Calculated results with some random noise added

Calculations on substitutional scandium on the hafnium site neighboring substitutional lanthanum on the zirconium site in hafnium zirconate (Pc) (long-range-ordered alloy) with approximate hybrid DFT (HSE06) (remark: the host may rearrange around La_Zr–Sc_Hf(+1)) yield a (+1/0) level relative to the valence band maximum of 0.56 eV. Calculations on a missing oxygen atom neighboring substitutional titanium on the zirconium site in monoclinic zirconium(IV) oxide with approximate hybrid DFT (HSE06) yield a (+3/+2) level relative to the valence band maximum of 0.39 eV. With approximate hybrid DFT (HSE06), we obtain for a missing gallium atom neighboring substitutional boron on the gallium site in gallium monoarsenide (remark: B_Ga–v_Ga can rearrange into a lower defect) a (-2/-3) level relative to the valence band maximum of 0.68 eV. With approximate hybrid DFT (HSE06), we obtain for a missing indium atom neighboring substitutional magnesium on the indium site in bixbyite diindium trioxide (remark: the host may rearrange around Mg_In–v_In(+1)) a (+1/0) level relative to the valence band maximum of 0.66 eV. With approximate hybrid DFT (HSE06), we obtain for C on Al's site next to C on Al's site in alpha-Al2O3 (R-3c) (remark: the host may rearrange around C_Al–C_Al(0); C_Al–C_Al(0) may not be converged) a (+2/0) level relative to the valence band maximum of 2.91 eV. With approximate hybrid DFT (HSE06), we obtain for a missing lanthanum atom neighboring substitutional calcium on the lanthanum site in rhombohedral perovskite lanthanum aluminium oxide (remark: the host may rearrange around Ca_La–v_La(+1); a lower state of Ca_La–v_La(+1) may be missing; the host may rearrange around Ca_La–v_La(0)) a (+1/0) level relative to the valence band maximum of 0.46 eV. With approximate hybrid DFT (HSE06), we obtain for the gallium self-interstitial neighboring substitutional scandium on the gallium site in gallium mononitride (remark: Sc_Ga–Ga_i(+1) has rearranged away from the named sites; the host may rearrange around Sc_Ga–Ga_i(-1)) a (+1/-1) level relative to the valence band maximum of 3.62 eV. With approximate hybrid DFT (HSE06), we obtain for substitutional hafnium on the gallium site neighboring substitutional carbon on the oxygen site in monoclinic gallium sesquioxide (remark: the host may rearrange around C_O–Hf_Ga(+2)) a (+2/+1) level relative to the valence band maximum of 1.76 eV. With approximate hybrid DFT (HSE06), we obtain for Ca on Hf's site next to a vacancy of O in monoclinic HfO2 (P21/c) (remark: the host may rearrange around Ca_Hf–v_O(+2); a lower state of Ca_Hf–v_O(+2) may be missing) a (+2/0) level relative to the valence band maximum of 0.67 eV. Calculations on a missing nitrogen atom neighboring a silicon-on-nitrogen antisite defect in beta-trisilicon tetranitride with approximate hybrid DFT (HSE06) yield a (0/-2) level relative to the valence band maximum of 3.81 eV. With approximate hybrid DFT (HSE06), we obtain for an indium-vacancy complex in elemental silicon a (-1/-2) level relative to the valence band maximum of 0.72 eV. Calculations on Si on C's site next to interstitial H in 4H-SiC (P63mc) with approximate hybrid DFT (HSE06) yield a (+1/-1) level relative to the valence band maximum of 1.39 eV.